Estimated by a model fitted to DFT

Ir$_{2}$P(100) on top of Ni$_{3}$Sn$_{4}$(100)
functional: ML-r2SCAN+rVV10
work of separation: 4 J/m2

ZrAl$_{3}$(101) on top of Au(110)
functional: ML-r2SCAN+rVV10
work of separation: 3.4 J/m2

CoSi(110) on top of MoP(10$\bar{1}$1)
functional: ML-r2SCAN+rVV10
work of separation: 3.4 J/m2

LuS(100) on top of SrGa$_{4}$(112)
functional: ML-r2SCAN+rVV10
work of separation: 1.2 J/m2

Fm-3m NaCl(110) on Cmc21 Sr2Nb2O7(010)
functional: ML-r2SCAN+rVV10
work of separation: 0.7 J/m2

F-43m CdTe(110) on F-43m CuCl(110)
functional: ML-r2SCAN+rVV10
work of separation: 0.2 J/m2

RuAl(100) on top of FeAl$_{3}$Si$_{2}$(001)
functional: ML-r2SCAN+rVV10
work of separation: 6.3 J/m2

ScCl$_{3}$(0001) on top of Li$_{2}$CeP$_{2}$(0001)
functional: ML-r2SCAN+rVV10
work of separation: 0.2 J/m2

Li$_{2}$PdO$_{2}$(001) on top of Th$_{3}$N$_{4}$(0001)
functional: ML-r2SCAN+rVV10
work of separation: 1.3 J/m2

BaPd(010) on top of TaN(10$\bar{1}$0) (P$\bar{6}$2m)
functional: ML-r2SCAN+rVV10
work of separation: 2.3 J/m2

TiSe$_{2}$(0001) on top of IrO$_{2}$(110)
functional: ML-r2SCAN+rVV10
work of separation: 0.9 J/m2

YGe(010) on top of Ba$_{2}$ZnBi$_{2}$(110)
functional: ML-r2SCAN+rVV10
remark: this method failed a lab check: work of separation
work of separation: 0.8 J/m2

SrBi$_{2}$Ta$_{2}$O$_{9}$(100) on top of NaErS$_{2}$(10$\bar{1}$4)
functional: ML-r2SCAN+rVV10
work of separation: 1.1 J/m2

CaZnF$_{4}$(112) on top of RbErO$_{2}$(10$\bar{1}$4)
functional: ML-r2SCAN+rVV10
work of separation: 1.1 J/m2

TiAl(101) on a BaO(001) substrate
functional: ML-r2SCAN+rVV10
remark: this method failed a lab check: a work of adhesion's change between two substrates
work of separation: 1.1 J/m2

SrSn(001) on top of TiSe$_{2}$(0001)
functional: ML-r2SCAN+rVV10
work of separation: 0.9 J/m2

Cu$_{3}$VSe$_{4}$(100) on top of NaMgF$_{3}$(101)
functional: ML-r2SCAN+rVV10
work of separation: 0.6 J/m2

TiSe(10$\bar{1}$0) on top of HoHg(100)
functional: ML-r2SCAN+rVV10
work of separation: 2 J/m2

Zr$_{5}$Al$_{3}$C(10$\bar{1}$0) on top of RbSmO$_{2}$(10$\bar{1}$1)
functional: ML-r2SCAN+rVV10
remark: this method failed a lab check: work of separation
work of separation: 1 J/m2

ZrSiSe(001) on top of MgTi$_{2}$O$_{5}$(110)
functional: ML-r2SCAN+rVV10
remark: this method failed a lab check: work of separation
work of separation: 0.4 J/m2

TiN(001) on a TiSi(110) substrate
functional: ML-r2SCAN+rVV10
remark: this method has passed no lab check, and failed one on pairs that react
work of separation: 1.8 J/m2

Fm-3m YB12(111) on P-31c Ti6O(0001)
functional: ML-r2SCAN+rVV10
work of separation: 8.6 J/m2

Cu$_{2}$ZnSnS$_{4}$(001) on top of KTaO$_{3}$(100)
functional: ML-r2SCAN+rVV10
work of separation: 1.1 J/m2

Ru(10$\bar{1}$0) on top of Ti$_{5}$Si$_{3}$(10$\bar{1}$0)
functional: ML-r2SCAN+rVV10
work of separation: 6 J/m2

LaMg$_{2}$(111) on top of Ti(0001)
functional: ML-r2SCAN+rVV10
work of separation: 2.6 J/m2

P-3m1 Sc2C(01-11) on I4/mcm Ni2B(101)
functional: ML-r2SCAN+rVV10
work of separation: 3.7 J/m2

RuAs$_{2}$(010) on top of AlN(0001)A
functional: ML-r2SCAN+rVV10
work of separation: 2.4 J/m2

Ta(110) on a quartz-structured SiO$_{2}$(0001) substrate
functional: ML-r2SCAN+rVV10
remark: this method failed a lab check: a work of adhesion's change between two substrates
work of separation: 0.2 J/m2

tetragonal BaTiO$_{3}$(110) on top of Ca$_{3}$AsN(100)
functional: ML-r2SCAN+rVV10
work of separation: 1 J/m2

Pd(110) on top of LaBi(100)
functional: ML-r2SCAN+rVV10
work of separation: 2.6 J/m2

HfH$_{2}$(101) on top of RbAgO(110)
functional: ML-r2SCAN+rVV10
remark: this method failed a lab check: work of separation
work of separation: 1.4 J/m2

Sr$_{2}$Nb$_{2}$O$_{7}$(010) on top of BaMg$_{2}$As$_{2}$(0001)
functional: ML-r2SCAN+rVV10
work of separation: 1 J/m2